Estimated by a model fitted to DFT

3C-SiC, Au in interstitial configuration [-1]
functional: ML-predicted HSE06
diffusion barrier: 1.88 eV

θ-Al2O3, interstitial Bi atoms with charge +1
functional: estimated r2SCAN
diffusion barrier: 0.61 eV

silicon, Ti on interstitial sites in charge state -1
functional: estimated r2SCAN
migration barrier: 1.73 eV

BN (F-43m), Ge migration by the vacancy mechanism, zinc-blende, on B's site, paired with a vacancy of B, charge -2
functional: surrogate r2SCAN
hopping barrier for long-range diffusion: 3.68 eV